Surrogate-model predictions

[estimated HSE06] monoclinic HfO2 [P21/c], W_Hf-C_i pair (remark: shallow levels aren't counted): energy of the +2/+1 transition below the conduction band bottom = 2.91 eV
[surrogate HSE06] β-Si3N4, complex of tin replacing a silicon atom and zirconium in place of one silicon atom (remark: shallow levels aren't counted): charge transition level (+1/0) below the conduction band minimum = 5.78 eV
[estimated HSE06] α-quartz GeO2 [P3121], complex of lanthanum in place of one germanium atom and lithium replacing a germanium atom (remark: shallow levels aren't counted): -1/-2 level below the conduction band minimum = 2.31 eV
[ML-HSE06] wurtzite ZnO, single Cu atom replacing Zn with the O interstitial as its nearest neighbour (remark: shallow levels aren't counted): energy of the +1/0 transition below the conduction band bottom = 1.81 eV
[ML-HSE06] orthorhombic Si2N2O, Sr_Si-Mn_i pair (remark: shallow levels aren't counted): transition level below conduction band (+2/+1) = 5.62 eV
[ML-HSE06] hexagonal GaN, nearest-neighbor pair of substitutional sodium on the gallium sublattice and carbon on the gallium site (remark: shallow levels aren't counted): transition level below conduction band (+2/+1) = 3.18 eV
[surrogate HSE06] litharge-type SnO, single C atom replacing O as a nearest neighbour of the K-on-Sn substitution (remark: shallow levels aren't counted): transition level below conduction band (+3/0) = 0.02 eV
[ML-predicted HSE06] low quartz (SiO2), single Li atom replacing Si with an extra F atom between lattice sites as its nearest neighbour (remark: shallow levels aren't counted): +2/+1 transition level relative to the CBM (downward) = 7.28 eV
[ML-estimated HSE06] Hf0.5Zr0.5O2 in hafnia's polar orthorhombic form, with Hf and Zr in alternate (001) planes, W in place of one Hf atom beside Ti at a Hf site (remark: shallow levels aren't counted): -2/-4 level below the conduction band minimum = 0.49 eV
[ML-predicted HSE06] cubic diamond (C), single Pt atom replacing C as a nearest neighbour of As occupying one C site (remark: shallow levels aren't counted): energy of the +2/+1 transition below the conduction band bottom = 5.18 eV
[estimated HSE06] bulk 2H-MoS2, Mn_Mo-W_Mo complex (remark: shallow levels aren't counted): CBM-referenced depth of ε(+1/0) = 1.12 eV
[ML-estimated HSE06] rutile SnO2, Ca occupying one Sn site paired with one Ga atom in place of a host Sn atom at nearest-neighbour distance (remark: shallow levels aren't counted): ε(+1/0) measured down from the conduction band edge = 2.4 eV